Estimates, from a fitted model

Columns: ML-estimated fundamental gap [electron-volts]; ML-estimated highest optical phonon frequency [wavenumbers]
Mg2CrSe3F = 1.52 404
Mo3 O2 S6 Zn2 = 1.38 661
cubic Cd1 K1 N1 (#216) = 0.77 347
RuSe1.4O0.6 = 0.99 448
K1 Li1 Mo1 O4 = 4.43 925
Sn2As0.68Bi1.32Se5 = 0.66 209
Ge0.5Pb0.5O = 1.89 603
Cl2 Na2 O2 Sn1 = 3.84 654